Surrogate-model predictions

[surrogate r²SCAN+rVV10] YP(100) [Fm-3m]/As2Te3(001) [C2/m] stack (remark: this method failed a lab check: work of separation): W_sep = 0.6 J m-2
[surrogate r²SCAN+rVV10] P63/mmc Co(10-10) on Fd-3m MgIn2S4(100) (remark: this method failed a lab check: work of separation): W_sep = 1.7 J m-2
[surrogate r²SCAN+rVV10] PdCoO2(01-12) [R-3m]/CoSi(111) [P2_13] stack: W_sep = 2.4 J m-2
[surrogate r²SCAN+rVV10] BN(110) [F-43m]/La2Sn2O7(100) [Fd-3m] stack: W_sep = 1.6 J m-2
[surrogate r²SCAN+rVV10] CrB4(001) [Pnnm]/Bi2O2Te(112) [I4/mmm] stack (remark: this method failed a lab check: work of separation): W_sep = 1.3 J m-2
[surrogate r²SCAN+rVV10] PaIr3(100) [Pm-3m]/Sb2Se3(100) [Pnma] stack (remark: this method failed a lab check: work of separation): W_sep = 2.7 J m-2
[surrogate r²SCAN+rVV10] Ta3B2(111) [P4/mbm]/Bi2OS2(001) [P4/nmm] stack (remark: this method failed a lab check: work of separation): W_sep = 2.7 J m-2
[surrogate r²SCAN+rVV10] RbAlF4(100) [P4/mbm]/Ba3Nb2O8(0001) [R-3m] stack: W_sep = 0.5 J m-2
[surrogate r²SCAN+rVV10] AlB2(0001) [P6/mmm]/BN(110) [F-43m] stack (remark: this method failed a lab check: work of separation): W_sep = 1.5 J m-2
[surrogate r²SCAN+rVV10] Cu(100) [Fm-3m]/TiTc(111) [Pm-3m] stack: W_sep = 3.4 J m-2
[surrogate r²SCAN+rVV10] Ti(10-10) [P6_3/mmc]/Ac(100) [Fm-3m] stack: W_sep = 2.4 J m-2
[surrogate r²SCAN+rVV10] SrGa4(112) [I4/mmm]/RuTe2(100) [Pa-3] stack (remark: this method failed a lab check: work of separation): W_sep = 1.4 J m-2
[surrogate r²SCAN+rVV10] Ta(110) [Im-3m]/NiGe(001) [Pnma] stack: W_sep = 3.7 J m-2
[surrogate r²SCAN+rVV10] ZnO(11-20) [P6_3mc]/FeAs2(010) [Pnnm] stack: W_sep = 1.1 J m-2
[surrogate r²SCAN+rVV10] SrHg(110) [Pm-3m]/CaMg2As2(0001) [P-3m1] stack (remark: this method failed a lab check: work of separation): W_sep = 0.9 J m-2
[surrogate r²SCAN+rVV10] TiH2(112) [I4/mmm]/Ta2Se(001) [P4/nmm] stack: W_sep = 1 J m-2
[surrogate r²SCAN+rVV10] RbYS2(10-11) [R-3m]/RbLaSe2(10-14) [R-3m] stack: W_sep = 0.3 J m-2
[surrogate r²SCAN+rVV10] Li(100) [Im-3m]/C(110) [Fd-3m] stack (remark: this method failed a lab check: work of separation): W_sep = 2.9 J m-2
[surrogate r²SCAN+rVV10] Ir2P(111) [Fm-3m]/LaSn3(100) [Pm-3m] stack: W_sep = 2.9 J m-2
[surrogate r²SCAN+rVV10] Fm-3m LaBi(100) on P6/mmm YbSi2(11-21): W_sep = 1.1 J m-2
[surrogate r²SCAN+rVV10] Pmmn CuTe(001) on R3m GeTe(11-20) (remark: this method failed a lab check: work of separation): W_sep = 0.3 J m-2
[surrogate r²SCAN+rVV10] SrSe(100) [Fm-3m]/ScAuSn(100) [F-43m] stack: W_sep = 1.2 J m-2
[surrogate r²SCAN+rVV10] Zr5Ge3(10-10) [P6_3/mcm]/Si(111) [Fd-3m] stack (remark: this method failed a lab check: work of separation): W_sep = 3.5 J m-2
[surrogate r²SCAN+rVV10] Li3Sb(111) [Fm-3m]/Rb2S(111) [Fm-3m] stack: W_sep = 0.5 J m-2
[surrogate r²SCAN+rVV10] CaCd2As2(0001) [P-3m1]/RuTe2(111) [Pa-3] stack: W_sep = 0.9 J m-2
[surrogate r²SCAN+rVV10] SrNb4O6(001) [P4/mmm]/CrN(100) [Fm-3m] stack (remark: this method failed a lab check: work of separation): W_sep = 2.6 J m-2
[surrogate r²SCAN+rVV10] NdTe(100) [Fm-3m]/MgPd(110) [Pm-3m] stack: W_sep = 1.3 J m-2
[surrogate r²SCAN+rVV10] Li(110) on LiGaO2(010) (remark: this method failed a lab check: a work of adhesion's change between two substrates): W_sep = 2 J m-2
[surrogate r²SCAN+rVV10] Zr(10-11) [P6_3/mmc]/Y3Ge5(011) [Fdd2] stack: W_sep = 3.1 J m-2
[surrogate r²SCAN+rVV10] ScB2(10-11) [P6/mmm]/Na2HgO2(110) [I4/mmm] stack (remark: this method failed a lab check: work of separation): W_sep = 3.6 J m-2
[surrogate r²SCAN+rVV10] InTe(100) [Fm-3m]/Ag(100) [Fm-3m] stack: W_sep = 1.1 J m-2
[surrogate r²SCAN+rVV10] Al(100) [Fm-3m]/PrScO3(100) [Pnma] stack (remark: this method failed a lab check: work of separation): W_sep = 1.4 J m-2